tetragonal intermetallic BaGaBi$_{2}$(112) slab (I4/mmm, no. 139) | ML-r²SCAN+rVV10 | surface energy: 0.5 J/m²